Surrogate-model predictions

Crystal; Theory; Remark; Interfacial work of separation [J/m2]
cubic RuAl (110)/Cu3Au-type PaIr3 (100) stack; ML-r²SCAN+rVV10; -; 4.8
Tl (0001) in contact with wurtzite-structured GaN (10−10); ML-r²SCAN+rVV10; this method failed its lab check; 0.9
δ-Ni2Si (100)/cubic Sc4C3 (100) stack; ML-r²SCAN+rVV10; this method failed a lab check: work of separation; 3.9
Cmcm ZrTe5(010) on P6222 NbSi2(10-11); ML-r²SCAN+rVV10; -; 1.1
hexagonal Tm (0001)/cubic RuAl (100) stack; ML-r²SCAN+rVV10; -; 5.1
rhombohedral MgAl2Se4 (0001)/rhombohedral Bi2Te2Se (0001) stack; ML-r²SCAN+rVV10; -; 0.2
cubic ScPt (110)/half-Heusler HoNiSb (110) stack; ML-r²SCAN+rVV10; this method failed a lab check: work of separation; 2.4
tetragonal V5Si3 (100)/trirutile MgSb2O6 (100) stack; ML-r²SCAN+rVV10; this method failed a lab check: work of separation; 4